Compound & Theory & Remark & ΔVt [V] \\
\hline
a-SiO$_{2}$/YO_x/a-HfO$_{2}$ (3.6×10¹⁴ Y atoms/cm² in the interlayer) & ML-DFT-r2SCAN & a learned potential made the glass; this method failed a lab check; the HfO2 is largely crystalline & -0.389 \\
amorphous SiO$_{2}$/HfO$_{2}$ interface modified by an oxide layer of 50 at.% P and 50 at.% Pr on a cation basis & ML-DFT-r2SCAN & a learned potential made the glass; this method failed a lab check; the HfO2 is largely crystalline & -0.465 \\
amorphous SiO$_{2}$/HfO$_{2}$ interface modified by an oxide layer of 75 at.% Be and 25 at.% Ta on a cation basis & ML-DFT-r2SCAN & a learned potential made the glass; this method failed a lab check; the HfO2 is largely crystalline & 0.103 \\
amorphous SiO$_{2}$/HfO$_{2}$ interface modified by an oxide layer of 75 at.% Ce and 25 at.% C on a cation basis & ML-DFT-r2SCAN & a learned potential made the glass; this method failed a lab check; the HfO2 is largely crystalline & -0.554 \\
a-SiO$_{2}$/YO_x/a-HfO$_{2}$ (10.9×10¹⁴ Y atoms/cm² in the interlayer) & ML-DFT-r2SCAN & a learned potential made the glass; this method failed a lab check; the HfO2 is largely crystalline & -0.389 \\
SiO$_{2}$/HfO$_{2}$ (amorphous, dipole layer: Ti oxide) & ML-DFT-r2SCAN & a learned potential made the glass; this method failed a lab check; the HfO2 is largely crystalline & -0.090 \\
SiO$_{2}$/HfO$_{2}$ (amorphous, dipole layer: Tl oxide) & ML-DFT-r2SCAN & a learned potential made the glass; this method failed a lab check; the HfO2 is largely crystalline & -1.157 \\
amorphous SiO$_{2}$/HfO$_{2}$ interface modified by an oxide layer of 75 at.% La and 25 at.% Hg on a cation basis & ML-DFT-r2SCAN & a learned potential made the glass; this method failed a lab check; the HfO2 is largely crystalline & -0.783 \\
amorphous SiO2/HfO2 with an oxide layer of 75% Sc and 25% U & ML-DFT-r2SCAN & a learned potential made the glass; this method failed a lab check; the HfO2 is largely crystalline & -0.141 \\
a-SiO$_{2}$/CeO_x/a-HfO$_{2}$ (3.6×10¹⁴ Ce atoms/cm² in the interlayer) & ML-DFT-r2SCAN & a learned potential made the glass; this method failed a lab check; the HfO2 is largely crystalline & -0.486 \\
amorphous SiO2/HfO2 with an oxide layer of 50% B and 50% Ta & ML-DFT-r2SCAN & a learned potential made the glass; this method failed a lab check; the HfO2 is largely crystalline & -0.218 \\
amorphous SiO$_{2}$/HfO$_{2}$ interface modified by an oxide layer of 75 at.% Ba and 25 at.% Gd on a cation basis & ML-DFT-r2SCAN & a learned potential made the glass; this method failed a lab check; the HfO2 is largely crystalline & -1.159 \\
amorphous SiO$_{2}$/HfO$_{2}$ interface modified by an oxide layer of 75 at.% Ti and 25 at.% Gd on a cation basis & ML-DFT-r2SCAN & a learned potential made the glass; this method failed a lab check; the HfO2 is largely crystalline & -0.142 \\
amorphous SiO$_{2}$/HfO$_{2}$ interface modified by an oxide layer of 75 at.% In and 25 at.% Be on a cation basis & ML-DFT-r2SCAN & a learned potential made the glass; this method failed a lab check; the HfO2 is largely crystalline & -0.110 \\
amorphous SiO$_{2}$/HfO$_{2}$ interface modified by an oxide layer of 50 at.% Mg and 50 at.% Pm on a cation basis & ML-DFT-r2SCAN & a learned potential made the glass; this method failed a lab check; the HfO2 is largely crystalline & -0.460 \\
amorphous SiO$_{2}$/HfO$_{2}$ interface modified by an oxide layer of 75 at.% W and 25 at.% Li on a cation basis & ML-DFT-r2SCAN & a learned potential made the glass; this method failed a lab check; the HfO2 is largely crystalline & -0.494 \\
amorphous SiO$_{2}$/HfO$_{2}$ interface modified by an oxide layer of 50 at.% La and 50 at.% W on a cation basis & ML-DFT-r2SCAN & a learned potential made the glass; this method failed a lab check; the HfO2 is largely crystalline & -0.418 \\
amorphous SiO$_{2}$/HfO$_{2}$ interface modified by an oxide layer of 50 at.% Pr and 50 at.% Ho on a cation basis & ML-DFT-r2SCAN & a learned potential made the glass; this method failed a lab check; the HfO2 is largely crystalline & -0.488 \\
amorphous SiO$_{2}$/HfO$_{2}$ interface modified by an oxide layer of 75 at.% Li and 25 at.% La on a cation basis & ML-DFT-r2SCAN & a learned potential made the glass; this method failed a lab check; the HfO2 is largely crystalline & -0.836 \\
amorphous SiO2/HfO2 with an oxide layer of 75% Tm and 25% Ga & ML-DFT-r2SCAN & a learned potential made the glass; this method failed a lab check; the HfO2 is largely crystalline & -0.182 \\
amorphous SiO$_{2}$/HfO$_{2}$ interface modified by an oxide layer of 75 at.% Ca and 25 at.% Ga on a cation basis & ML-DFT-r2SCAN & a learned potential made the glass; this method failed a lab check; the HfO2 is largely crystalline & -0.661 \\
amorphous SiO$_{2}$/HfO$_{2}$ interface modified by an oxide layer of 75 at.% Sm and 25 at.% Cs on a cation basis & ML-DFT-r2SCAN & a learned potential made the glass; this method failed a lab check; the HfO2 is largely crystalline & -0.830 \\
amorphous SiO$_{2}$/HfO$_{2}$ interface modified by an oxide layer of 75 at.% Lu and 25 at.% Y on a cation basis & ML-DFT-r2SCAN & a learned potential made the glass; this method failed a lab check; the HfO2 is largely crystalline & -0.270 \\
amorphous SiO$_{2}$/HfO$_{2}$ interface modified by an oxide layer of 75 at.% Ga and 25 at.% B on a cation basis & ML-DFT-r2SCAN & a learned potential made the glass; this method failed a lab check; the HfO2 is largely crystalline & 0.097 \\